Compound, Symmetry, Case, Method, Remark, Result
Cu3Sb4Sm3, "I-43d, cubic", hydrogen interstitial, "an ML model of the study of a defect (r²SCAN, against HSE06's band edges)", further charges may be stable, "defect's formation energy in mid-gap, under the growth that favours it 1.5 eV"
Ba2CrO5, "C2/m, monoclinic", manganese at the chromium position, "an ML model of the study of a defect (r²SCAN, against HSE06's band edges, with one trapped carrier's self-interaction removed)", further charges may be stable, "defect's formation energy in mid-gap, under the growth that favours it 1.1 eV"
Al2CaTe4, "P4/nbm, tetragonal", "fluorine at the tellurium position, at the chemical potential limit most favorable to the defect", ML-r²SCAN+rVV10 with HSE06 band edges, further charges may be stable, formation energy with Fermi level in mid gap 1.5 eV
CaMg2P2, P-3m1, "Mg vacancy, in the growth that favours it most", ML-r²SCAN with HSE06 band edges, further charges may be stable, formation energy with Fermi level in mid gap 1.5 eV
MgCd2BeTe4, I-4, "Cd vacancy, in the growth that favours it most", ML-r²SCAN+rVV10 with HSE06 band edges, further charges may be stable, formation energy with Fermi level in mid gap 0.8 eV
AgGa2PSe2, "I-4m2, tetragonal", "silver antisite on the gallium site, at the chemical potential limit most favorable to the defect", ML-r²SCAN+rVV10 with HSE06 band edges, further charges may be stable, formation energy with Fermi level in mid gap 1.2 eV
LaPS4, "I41/acd, tetragonal", "europium at the lanthanum position, at the chemical potential limit most favorable to the defect", ML-r²SCAN+rVV10 with HSE06 band edges, further charges may be stable, formation energy with Fermi level in mid gap 0.0 eV
FeRuSiTi, "F-43m, cubic", "indium at the silicon position, at the chemical potential limit most favorable to the defect", ML-r²SCAN with HSE06 band edges, further charges may be stable, formation energy with Fermi level in mid gap 1.0 eV
BaSi2O5, C2/c, interstitial H, "an ML model of the study of a defect (r²SCAN, against HSE06's band edges)", further charges may be stable, "defect's formation energy in mid-gap, under the growth that favours it 0.9 eV"
calcium indium oxide, "Fd-3m, cubic", "lanthanum at the calcium position, at the chemical potential limit most favorable to the defect", ML-r²SCAN with HSE06 band edges, further charges may be stable, formation energy with Fermi level in mid gap -0.9 eV
barium hexathiodiphosphate(IV), "P21/c, monoclinic", "nitrogen at the sulfur position, at the chemical potential limit most favorable to the defect", ML-r²SCAN+rVV10 with HSE06 band edges, further charges may be stable, formation energy with Fermi level in mid gap 1.6 eV
BKO8S2, "P4/ncc, tetragonal", "sulfur-site vacancy, at the chemical potential limit most favorable to the defect", ML-r²SCAN with HSE06 band edges, further charges may be stable, formation energy with Fermi level in mid gap 4.6 eV
Cd2GeP4Si, "I-4, tetragonal", "silicon antisite on the germanium site, at the chemical potential limit most favorable to the defect", ML-r²SCAN with HSE06 band edges, further charges may be stable, formation energy with Fermi level in mid gap 0.0 eV
ordered Ga0.5Al0.5P, "P-4m2, tetragonal", "magnesium at the gallium position, at the chemical potential limit most favorable to the defect", ML-r²SCAN with HSE06 band edges, further charges may be stable, formation energy with Fermi level in mid gap 0.5 eV
Ga3AlSb4, P-43m, "interstitial Ga, in the growth that favours it most", ML-r²SCAN+rVV10 with HSE06 band edges, further charges may be stable, formation energy with Fermi level in mid gap 1.9 eV
In2O5Sr2, "C2/m, monoclinic", "nitrogen at the oxygen position, at the chemical potential limit most favorable to the defect", ML-r²SCAN with HSE06 band edges, further charges may be stable, formation energy with Fermi level in mid gap 2.6 eV
AlPSeZn, "R3m, rhombohedral", "zinc-site vacancy, at the chemical potential limit most favorable to the defect", ML-r²SCAN with HSE06 band edges, further charges may be stable, formation energy with Fermi level in mid gap 1.5 eV
As4CdIn4S, "R3m, rhombohedral", "lithium at the cadmium position, at the chemical potential limit most favorable to the defect", ML-r²SCAN+rVV10 with HSE06 band edges, further charges may be stable, formation energy with Fermi level in mid gap 0.6 eV
zinc gallium oxide, "P21/c, monoclinic", "native oxygen interstitial, at the chemical potential limit most favorable to the defect", ML-r²SCAN with HSE06 band edges, further charges may be stable, formation energy with Fermi level in mid gap 2.9 eV
Ba2O6PtSn, "P21/c, monoclinic", "platinum antisite on the barium site, at the chemical potential limit most favorable to the defect", ML-r²SCAN with HSE06 band edges, further charges may be stable, formation energy with Fermi level in mid gap 2.9 eV
bismuth orthotantalate, "Pnna, orthorhombic", zinc interstitial, "an ML model of the study of a defect (r²SCAN, against HSE06's band edges)", further charges may be stable, "defect's formation energy in mid-gap, under the growth that favours it 0.6 eV"
Bi3FSr5, "I4/mcm, tetragonal", "native bismuth interstitial, at the chemical potential limit most favorable to the defect", ML-r²SCAN+rVV10 with HSE06 band edges, further charges may be stable, formation energy with Fermi level in mid gap 1.6 eV
orthorhombic barium titanium oxide, -, hydrogen interstitial, "an ML model of the study of a defect (r²SCAN, against HSE06's band edges)", further charges may be stable, "defect's formation energy in mid-gap, under the growth that favours it 0.5 eV"
BiCoZr, "F-43m, cubic", "lead at the bismuth position, at the chemical potential limit most favorable to the defect", ML-r²SCAN with HSE06 band edges, further charges may be stable, formation energy with Fermi level in mid gap -0.1 eV
zirconium oxide, "P21/c, monoclinic", "erbium at the zirconium position, at the chemical potential limit most favorable to the defect", ML-r²SCAN with HSE06 band edges, further charges may be stable, formation energy with Fermi level in mid gap 0.0 eV
copper antimony disulphide, "P-4m2, tetragonal", "strontium at the antimony position, at the chemical potential limit most favorable to the defect", ML-r²SCAN with HSE06 band edges, further charges may be stable, formation energy with Fermi level in mid gap 1.1 eV
La3AsO6, Cmc21, Zr on La's site, "an ML model of the study of a defect (r²SCAN, against HSE06's band edges, with one trapped carrier's self-interaction removed)", further charges may be stable, "defect's formation energy in mid-gap, under the growth that favours it 1.4 eV"
In2SiTe, "I-42d, tetragonal", hydrogen interstitial, "an ML model of the study of a defect (r²SCAN, against HSE06's band edges)", further charges may be stable, "defect's formation energy in mid-gap, under the growth that favours it 1.2 eV"
ordered ZnSe0.8S0.2, "R3m, rhombohedral", "iron at the zinc position, at the chemical potential limit most favorable to the defect", ML-r²SCAN with HSE06 band edges, further charges may be stable, formation energy with Fermi level in mid gap 0.3 eV
AcBeLaS4, "Imma, orthorhombic", "aluminum at the beryllium position, at the chemical potential limit most favorable to the defect", ML-r²SCAN with HSE06 band edges, further charges may be stable, formation energy with Fermi level in mid gap -0.7 eV
Ag3Ge3P6Sn2, "I-43m, cubic", hydrogen interstitial, "an ML model of the study of a defect (r²SCAN, against HSE06's band edges)", further charges may be stable, "defect's formation energy in mid-gap, under the growth that favours it 1.6 eV"
As3GeSi2, "C2/m, monoclinic", "oxygen at the arsenic position, at the chemical potential limit most favorable to the defect", ML-r²SCAN+rVV10 with HSE06 band edges, further charges may be stable, formation energy with Fermi level in mid gap 2.7 eV